We used a machine-learned model to estimate what the named method would give for every value below; these are not calculations or measurements. Some random noise has been added.

With exchange and correlation described by surrogate HSE06, the defect-defect binding energy for GaP (F-43m) containing the Si_P substitutional defect and Bi at a site normally held by P as nearest neighbours (remark: all defects neutral) is 0.2 eV.
We consider zinc-blende GaP containing one Ge atom in place of a host Ga atom and C occupying one P site as nearest neighbours, for which the surrogate HSE06 pairing energy (isolated neutral defects minus neutral pair, positive if bound) is 2.2 eV.
Surrogate HSE06 binding energy (separated minus paired, all defects neutral) for interstitial N and S at a site normally held by O on neighbouring sites in anatase TiO2: about 0.3 eV.
The surrogate HSE06 data give the pair binding energy (neutral charge states, negative if unbound) for the F_i defect as a nearest neighbour of one Ti atom in place of a host Ga atom in zinc-blende GaP as 3.0 eV.
For the nearest-neighbour pair of an extra Fe atom between lattice sites and interstitial H in GaSb (F-43m), the pair stabilization energy (energy saved by combining two neutral defects into a neutral complex) at the surrogate HSE06 level of theory is about 2.15 eV.
Surrogate HSE06 | a defect pair in bixbyite Sc2O3 with Cr on the Sc sublattice next to the Ti_i defect | binding energy (energy released when two neutral defects form a neutral pair) | 2.4 eV
With exchange and correlation described by surrogate HSE06, the pairwise binding energy for a defect pair in La2O3 with one Hf atom in an interstitial position next to one Bi atom in place of a host O atom (remark: all defects neutral) is about 3.5 eV.
Using surrogate HSE06, we find that the neutral-pair binding energy (positive when the pair is more stable than its separate neutral parts) for a single Al atom replacing Mo adjacent to the Mo monovacancy in monolayer MoS2 is 1.0 eV.
When the 1NN complex of one Al atom in place of a host Si atom with an interstitial Fe atom in Si3N4 (P63/m) (remark: all defects neutral) is treated with surrogate HSE06, the defect-defect binding energy is about 4.6 eV.
Checked the surrogate HSE06 pair binding energy (energy of the isolated neutral defects minus that of the neutral pair) for the Au interstitial and a single Li atom replacing Ga side by side in InGaAs2 (P-4m2) and got 1.9 eV.
Applied to the Co-on-Zn substitution adjacent to In occupying one Zn site in ZnSe (F-43m), surrogate HSE06 gives the pair binding energy (neutral charge states, negative if unbound) as 0.7 eV.
System: one Co atom in place of a host In atom and the Li-on-Ga substitution in adjacent positions in the In0.5Ga0.5As, with In and Ga in alternate (001) planes (the real alloy is mostly random) lattice; functional: surrogate HSE06; neutral complex binding energy: 0.27 eV.
Question: For substitutional Mn on the Si site and Se occupying one O site on neighbouring sites in orthorhombic Si2N2O, what is the neutral binding energy (referenced to the two isolated neutral defects, positive if pairing is favoured) in surrogate HSE06? Answer: 1.67 eV.
In the surrogate HSE06 description of Hf0.5Zr0.5O2 in hafnia's polar orthorhombic form, with Hf and Zr in alternate (001) planes with an extra Sc atom between lattice sites sitting right next to Al occupying one Zr site, the neutral complex binding energy is about 6.0 eV.
For the neutral complex binding energy for a complex of one O atom in an interstitial position and an interstitial Mn atom at nearest-neighbour separation in Hf0.5Zr0.5O2 in hafnia's polar orthorhombic form, with Hf and Zr in alternate (001) planes, the surrogate HSE06 value is 3.9 eV.
Q: What is the surrogate HSE06 binding energy (drop in energy from two distant neutral defects to one neutral pair) for the 1NN complex of one Be atom in place of a host Zr atom with a single Zn interstitial in ZrSiO4 (I41/amd)? A: 8.15 eV.
The surrogate HSE06 result for the pairing energy (isolated neutral defects minus neutral pair, positive if bound) of GaSb (F-43m) with interstitial C sitting right next to a single Re atom replacing Ga is 2.90 eV.
